compound	space group	system	functional	remark	formation energy with Fermi level in mid gap [eV]
Zr3SiO8	Immm, orthorhombic	substitutional Nb on the Zr site, in the growth limit that most favours this defect	ML-r²SCAN with HSE06 band edges	further charges may be stable	-0.1